These calculated values have been blurred a little, so none is exact.

With the approximate r2SCAN meta-GGA functional, the E_v(Si0.75Ge0.25) - E_v(Si) for the interface of Si0.75Ge0.25 on Si(001) (remark: the alloy is an ordered stand-in) works out to about 0.23 eV.
[approximate r2SCAN meta-GGA] The E_v(Al0.25Ga0.75N) - E_v(GaN) for the junction between the Al0.25Ga0.75N layer and the underlying (0001)-oriented GaN is 0.0 eV.
As for the junction between the Al0.25Ga0.75As layer and the underlying (001)-oriented GaAs, the E_v(Al0.25Ga0.75As) - E_v(GaAs) with approximate r2SCAN meta-GGA comes out at -0.09 eV.
In approximate HSE06 hybrid DFT, the E_v(AlN) - E_v(GaN) associated with the junction between the AlN layer and the underlying (0001)-oriented GaN is about -0.6 eV.
When the heterojunction formed by GaAs on (001)-oriented Ge is treated with approximate HSE06 hybrid DFT, the E_v(GaAs) - E_v(Ge) is about -0.8 eV.
For the interface of In0.5Ga0.5P on GaAs(001), approximate r2SCAN meta-GGA gives the E_v(In0.5Ga0.5P) - E_v(GaAs) as about 0.01 eV.
